Approximate values from a learned model for real and hypothetical materials:

compound; symmetry; system; method; frequency below which heat is carried (90%) [cm-1]
BaGePb₃O₉; P6̄c2, #188; at a temperature of 300 K; ML-r²SCAN; 144